crystal; symmetry; case; theory; remark; result
Ta4TiAl15Pt3; I4/mcm; -; ML-r²SCAN; -; free-carrier plasma frequency 2.62 eV
Li2CaPtO4; I-42m; Li on Pt's site; ML-r2SCAN with HSE06 band edges; further charges may be stable; (-/0) thermodynamic transition level above the valence band edge 0.75 eV
Ca2 Cr2 Na2 Pu1 S10 Sn1; I4̄, #82; -; ML-r²SCAN; -; hole mass 5.3 m_0
V2Zn2CdTe2S6; Pm; S vacancy; ML-r2SCAN+rVV10 with HSE06 band edges; further charges may be stable; (0/+) thermodynamic transition level above the valence band edge 0.60 eV
TaMoN/CdZnTe₂(001) contact; -; -; ML-r²SCAN; -; interfacial energy σ 0.35 J/m^2
Ac2 O24 S3 Sc2 Se3; P1, #1; -; ML-HSE; -; low-frequency dielectric constant 8.2
ordered Zr₀.₅Ti₀.₅In₀.₅Ga₀.₅; Pm, #6; -; ML-r²SCAN; -; predicted band-gap energy 0.00 eV
interface between Sc₀.₆Y₀.₄O₁.₅ and Si; -; -; ML-r2SCAN with hybrid band edges; "a learned potential made the glass; this method failed a lab check"; conduction-edge offset (Sc₀.₆Y₀.₄O₁.₅ minus Si) 1.69 eV
C₁₆H₁₃N₃O₄S₂; P1̄, #2; S and C on each other's sites, charge: 0; ML-r²SCAN; -; ΔE for site exchange of a nearby atom pair 0.85 eV
Tl(0001)/rutile-type ZnF₂(110) interface; -; -; ML-r2SCAN+rVV10; this method failed a lab check; work of interfacial separation per unit area 0.50 J/m^2
bilayer of Cl₂TeS₂; -; -; ML-r2SCAN+rVV10; this method failed a lab check; separation work 0.232 J/m^2
Ga5 In1 S6(010); Cm, #8; -; ML-r²SCAN; -; γ_surf 0.59 J/m^2
Hg1 Ho1 Se2(001); P4̄2₁m, #113; -; ML-r2SCAN+rVV10; 4f levels left out; ionization potential (IP) 5.61 eV
In0.6875Ga0.3125As0.0625P0.75Sb0.1875/In0.6875Ga0.3125As0.25P0.75 on GaP(001); -; -; ML-HSE06+SOC; this method failed a lab check; valence band step from In₀.₆₈₇₅Ga₀.₃₁₂₅As₀.₂₅P₀.₇₅ to In₀.₆₈₇₅Ga₀.₃₁₂₅As₀.₀₆₂₅P₀.₇₅Sb₀.₁₈₇₅ 0.44 eV
Al1 Pt3 Zn2; Pmmm, #47; -; ML-optB86b-vdW; -; enthalpy of formation -0.74 eV/atom
C₃₀H₃₂N₂O₈; P1̄, #2; -; ML-r2SCAN+rVV10 and HSE06; -; low-frequency dielectric constant 3.94
Sc4C7; P21/c; -; ML-r²SCAN; -; room-temperature resistivity 81 micro-ohm cm
B2 Nb15 Sb6 Si1; P3m1, #156; -; ML-r²SCAN; -; enthalpy of formation -0.47 eV/atom
amorphous Ca2As2O7 on GaN; -; -; ML-r2SCAN with hybrid band edges; "a learned potential made the glass; this method failed a lab check"; conduction-edge offset (Ca₂As₂O₇ minus GaN) 1.65 eV
Bi1 Ca1 Mg2 P1; P1, #1; -; ML-r2SCAN+rVV10; -; electron effective mass m* 0.35 m_0
Cu1 Ru3 Si8(104); P4/mmm, #123; -; ML-RPBE; -; adsorption energy of OH calculated with the RPBE functional -0.62 eV
BiTi2O6; P-1; -; ML-r2SCAN+rVV10; -; elastic shear modulus 68 GPa
RuAl(110)/B-type pentoxide-type Nb₂O₅(110) interface; -; -; ML-r2SCAN+rVV10 with HSE06 band edges; -; n-type Schottky barrier 0.85 eV
Cu(001)/lithiophosphate-type Li₃PO₄(010) interface; -; -; ML-r2SCAN+rVV10 with HSE06 band edges; -; n-type Schottky barrier 4.13 eV